Calculated results with some random noise added

With approximate HSE06, we obtain for one Ti atom in place of a host Si atom and the F-on-C substitution on neighbouring sites in 4H-SiC a binding energy evaluated at the conduction band's bottom of 2.51 eV.

With approximate r2SCAN, we obtain for Sn migration by the vacancy mechanism in Al2O3 (R-3c) (corundum, on Al's site, paired with a vacancy of Al, charge -2) (remark: 1 of the search's elastic bands or relaxations gave no result, which could hide a lower path) a long-range migration barrier (within the (0 0 1) plane) of 2.43 eV.

With approximate HSE06, we obtain for Ti substituting for Hf and the H interstitial on neighbouring sites in monoclinic HfO2 an energy of the +1/0 transition above the valence band top of 3.62 eV.

With approximate r2SCAN, we obtain for Ga(i) in charge state +3 in wurtzite AlN a rate-limiting migration barrier (within the (0 0 1) plane) of 1.5 eV.